Estimates, from a fitted model

Columns: ML-estimated volume resistivity [μΩ·cm]; ML-estimated average volume per atom [Å³ per atom]; ML-estimated Debye temperature [kelvins]; ML-estimated bulk modulus [GPa]; ML-estimated room-temperature thermal conductivity [W/(cm K)]
Gd3CoAs2Au3 (space group P-62m, No. 189) 130 20.2 221 99 0.0304
EuFe5 59 15.06 320 99 0.158
NbSiSb 90 18.05 457 143 0.130
NaSn1.95Ge0.05As2 230 25.7 207 38.7 0.0415
HoRe2Ni2C 100 13.56 321 232 0.093
Rh1.63Pb1.37 61 19.46 227 115 0.136
SrCoBi 180 26.7 191 47.4 0.0185
GdPd2Si 80 17.58 238 122 0.107
SmSiNi3 (space group P4mm, No. 99) 76 14.65 338 126 0.129
Li4TiSi2 (space group R-3m, No. 166) 140 16.34 484 44.7 0.0276
Sr0.7Li0.3 30 45.2 159 12.2 0.206
CuIn 10 17.74 253 81 0.78
RhFe7 21 12.43 407 155 0.414
Ce0.54Ga0.46 230 26.3 220 55 0.0162
Co0.85Ni0.4Ge 50 12.75 405 170 0.171
AlIr2 (space group Fd-3m, No. 227) 77 14.25 311 279 0.134
EuCo2P4 (space group Fddd, No. 70) 280 15.71 405 115 0.051
Mn3Ge2S2 290 16.32 328 62 0.0302
CeAs2Ir3 (space group C2/m, No. 12) 140 17.16 256 171 0.0395
HfSiO 44 13.39 500 200 0.239
Mn3As7 220 17.47 345 71 0.0301
YbNi2P2 37 13.74 349 136 0.243
MgMnSb2 79 24.0 246 43.7 0.107
AlIr3N 44 12.41 314 300 0.221
Hf0.85V0.15C0.967 63 12.21 550 241 0.206
Ta2CrGe2 170 15.37 360 189 0.0454
Ce2MgN 100 23.2 244 59 0.103
Ge2Au 43 19.24 238 94 0.184
HfNbTaNiZrC5 90 11.28 547 257 0.149
Ta0.9Mo0.1 23 17.87 268 202 0.359
TeV2Ti9 150 16.99 300 115 0.0417
MnV2 (space group Fd-3m, No. 227) 46 12.98 492 198 0.253